Q: What does ML-r²SCAN give for GaBe₂AgO₄ [No. 121]?
A: The frequency of the highest polar LO mode is 879 cm^-1.

Q: What does ML-r²SCAN give for CuYbSb₂ [No. 129]?
A: The ρλ product along the best axis is 14 ×10⁻¹⁶ Ω m².

Q: What does ML-r²SCAN give for InIrCoZn [No. 216] (remark: probably metallic, and in good metals electrons carry most of the heat)?
A: The minimum lattice thermal conductivity is 0.83 W/mK.

Q: What does ML-r²SCAN give for InCu₂Sr₂ [No. 12]?
A: The absorptive part of the interband relative permittivity at 0.75 eV is 48.

Task: estimate the ML-HSE result for PuCs₄O₅ [No. 79].
Answer: αel 24 Å³ per formula unit

Task: estimate the ML-r²SCAN result for IrCoRh [Cm].
Answer: E_coh 5.8 eV atom⁻¹

Task: estimate the ML-r²SCAN result for AlCa₂As₂PO₁₁ [No. 9].
Answer: m_pol (holes) 15 mₑ

Q: What does ML-r2SCAN+U give for PbFe₃PO₁₄MoH₆ [No. 160] (T = 300 K)?
A: The wave-like tunneling share of κL in percent is 42.

Task: estimate the ML-LDA result for PtCd₂Hf₂ [No. 164].
Answer: net spin moment 0.00 μ_B/atom

Q: What does ML-r²SCAN give for ytterbium arsenate [No. 88] (T = 300 K)?
A: The polycrystalline lattice thermal conductivity (100 nm grain size) is 5 W/mK.

Task: estimate the ML-r²SCAN result for Co₈La₈Sr₃Ba [No. 65].
Answer: √⟨v_F²⟩ 2.1 ×10⁵ m/s

Q: What does ML-r²SCAN give for Sr₃Cs₂F₈ [No. 12]?
A: The n-type DOS effective mass is 0.5 mₑ.